To the reader: each result here is what a machine-learned model estimates the named functional would give, not a calculation or measurement. Some random noise has been added.

The best-site segregation energy (interface minus semiconductor interior) that surrogate r2SCAN assigns to an interstitial H atom at the plane of contact between MoN and Si(110) (remark: an idealized interface) is about -1.8 eV.
In this work, the bulk-to-interface segregation energy for the Sb-on-Si substitution at the Si(001) face beneath a layer of Ta2B (remark: an idealized interface) at the surrogate r2SCAN level is -0.6 eV.
We report the surrogate r2SCAN best-site segregation energy (interface minus semiconductor interior) for substitutional Ga at the junction of Y3Si5 (AlB2 type with ordered vacancies) and Ge(111) (remark: an idealized interface) as -0.2 eV.
The surrogate r2SCAN result for the interfacial segregation energy (energy at the preferred interface site, taking the semiconductor interior as zero) of a single Se atom replacing Si at the junction of K and Si(001) (remark: an idealized interface) is -2.6 eV.
According to surrogate r2SCAN, the bulk-to-interface transfer energy (dopant energy at the best interface site minus that in the semiconductor) for amorphous Al0.9Mg0.1O1.45 on SiGe(001) with one Pd atom in an interstitial position at the interface (remark: an idealized interface; a learned potential made the glass) equals -0.2 eV.
The surrogate r2SCAN functional places the segregation energy (negative when the best interface site is more stable than a site inside the semiconductor) for the GdSi/Si(110) heterointerface hosting Al substituting for Si (remark: an idealized interface) at -0.9 eV.
For an interstitial Cu atom at the junction of EuSi2 and Si(110) (remark: an idealized interface), we find the surrogate r2SCAN segregation energy (final minus initial energy as the dopant leaves the semiconductor interior for the best interface site) to be -2.3 eV.
Here the segregation energy (negative when the best interface site is more stable than a site inside the semiconductor) for a substitutional Mg atom at the interface between amorphous Al2Mg2O5 and Si(001) (remark: an idealized interface; a learned potential made the glass) is given by surrogate r2SCAN as -1.20 eV.
If surrogate r2SCAN is used for an interstitial Al atom at an interface site in the TaAl3/Ge(110) stack (remark: an idealized interface), the resulting bulk-to-interface segregation energy is -1.6 eV.
[surrogate r2SCAN] The bulk-to-interface transfer energy (dopant energy at the best interface site minus that in the semiconductor) for the Zr interstitial at the interface between NbSi2 and SiGe(001) (remark: an idealized interface) is -2.7 eV.
Entry for a single O interstitial located at the SiGe(001)/IrSi boundary (remark: an idealized interface): surrogate r2SCAN interfacial dopant segregation energy = -0.5 eV.
System: an interface between amorphous Al0.6Ti0.4O1.7 and Si(001) containing the S interstitial (remark: an idealized interface; a learned potential made the glass); functional: surrogate r2SCAN; energy of segregation (dopant at the optimal interface site minus dopant in the semiconductor): about -1.7 eV.
In this work, the dopant segregation energy (positive if the dopant prefers the semiconductor interior to every interface site) for an interface between ZrPt3 and Si(111) containing substitutional B (remark: an idealized interface) at the surrogate r2SCAN level is 0.01 eV.
Based on surrogate r2SCAN, the minimum segregation energy (interface minus semiconductor interior, at the most favourable site) for an interstitial Hf atom at the buried interface of Hf2Ni-covered Si(001) (remark: an idealized interface) is estimated at -3.4 eV.
As for Co at an interstitial site sitting between the ErSi film and the Ge(001) surface (remark: an idealized interface), the interface segregation energy (referenced to the dopant inside the semiconductor, negative if the best interface site attracts it) with surrogate r2SCAN comes out at about -2.0 eV.
